According to ML-HSE06, the Ag2SbBS4 (110) surface (Pmn21) (from the bulk band edges) has a VBM depth below vacuum of 5.82 eV. At the ML-HSE06 level, the (130) surface of Sr2ZnHfS5 (Cmc21) (from the bulk band edges) shows a VBM depth below vacuum of 5.98 eV. At the ML-r2SCAN level, the (10-14) surface of ZnZrO3 (R3c) (from the bulk band edges) shows a VBM depth below vacuum of 7.10 eV. At the ML-HSE06 level, the (100) surface of Ag2SnTe3 (Cmc21) (from the bulk band edges) shows a VBM depth below vacuum of 5.18 eV. According to ML-HSE06, the ordered Hg0.25Zn0.75S (101) surface (I-42m) (from the bulk band edges) has a VBM depth below vacuum of 6.66 eV. According to ML-r2SCAN, the GaZnGeAs3 (110) surface (P2221) (from the bulk band edges) has a VBM depth below vacuum of 4.96 eV. According to ML-r2SCAN, the Mg2BeN2 (100) surface (P-1) (from the bulk band edges) has a VBM depth below vacuum of 4.23 eV. According to ML-HSE06, the Sn2SiS4 (10-3) surface (P21) (from the bulk band edges) has a VBM depth below vacuum of 5.76 eV. According to ML-HSE06, the (111) surface of Cs2AgNiO4 (Amm2) (from the bulk band edges) has a VBM depth below vacuum of 4.71 eV. At the ML-HSE06 level, the VCrCsO6 (021) surface (P21/c) (from the bulk band edges) shows a VBM depth below vacuum of 8.37 eV. According to ML-HSE06, the Zn4MgLi6S6O2 (001) surface (P1) (from the bulk band edges) has a VBM depth below vacuum of 6.27 eV. At the ML-r2SCAN level, the (20-1) surface of KGa(SO4)2 (C2/m) (from the bulk band edges) shows a VBM depth below vacuum of 8.38 eV. According to ML-HSE06, the ZnK3I5 (100) surface (C2) (from the bulk band edges) has a VBM depth below vacuum of 6.37 eV. At the ML-r2SCAN+U level, the HfCrAsO6 (100) surface (P42nm) (from the bulk band edges) shows a VBM depth below vacuum of 7.78 eV. At the ML-HSE06 level, the Nb4Fr2O9F5 (010) surface (P-1) (from the bulk band edges) shows a VBM depth below vacuum of 6.14 eV. At the ML-HSE06 level, the NiSr2LiN2 (111) surface (Pmmm) (from the bulk band edges) shows a VBM depth below vacuum of 2.95 eV. According to ML-HSE06, the (01-12) surface of Sr2Hf7O16 (R-3) (from the bulk band edges) has a VBM depth below vacuum of 7.27 eV. At the ML-r2SCAN level, the (001) surface of SrAl4O7 (C2/c) (from the bulk band edges) shows a VBM depth below vacuum of 6.53 eV. According to ML-HSE06, the InBiSe3 (001) surface (P21/m) (from the bulk band edges) has a VBM depth below vacuum of 6.14 eV. According to ML-HSE06, the (011) face of hydrohalite (NaCl·2H2O) (from the bulk band edges) has a VBM depth below vacuum of 7.97 eV. According to ML-r2SCAN, the vanadium(III) oxyhydroxide (010) surface (Pc) (from the bulk band edges) has a VBM depth below vacuum of 4.32 eV. At the ML-HSE06 level, the SnSrF6 (100) surface (Fm-3m) (from the bulk band edges) shows a VBM depth below vacuum of 11.43 eV. According to ML-HSE06, the (110) surface of Rb5Ga3Si2Te10 (I4/mcm) (from the bulk band edges) has a VBM depth below vacuum of 3.57 eV. According to ML-r2SCAN, the Sr5O4Te (100) surface (I-4) (from the bulk band edges) has a VBM depth below vacuum of 3.47 eV. According to ML-r2SCAN, the In2Sr3P4 (10-1) surface (C2/c) (from the bulk band edges) has a VBM depth below vacuum of 3.80 eV. At the ML-HSE06 level, the (100) face of kozyrevskite (Cu4O9As2) (from the bulk band edges) shows a VBM depth below vacuum of 7.91 eV. At the ML-r2SCAN level, the zinc orthosilicate (100) surface (Pnma) (from the bulk band edges) shows a VBM depth below vacuum of 7.07 eV. At the ML-r2SCAN+U level, the magnesia (10-1) surface (C2/c) (from the bulk band edges) shows a VBM depth below vacuum of 5.40 eV. At the ML-HSE06 level, the (0001) face of potassium hexanitroruthenate(II) (R-3) (from the bulk band edges) shows a VBM depth below vacuum of 5.39 eV. At the ML-HSE06 level, the ScLa3O6 (10-10) surface (R-3) (from the bulk band edges) shows a VBM depth below vacuum of 5.21 eV. At the ML-r2SCAN level, the (101) surface of MgLa2Cu2O6 (I4/mmm) (from the bulk band edges) shows a VBM depth below vacuum of 4.20 eV. At the ML-HSE06 level, the TiVF6 (01-12) surface (R-3) (from the bulk band edges) shows a VBM depth below vacuum of 5.95 eV.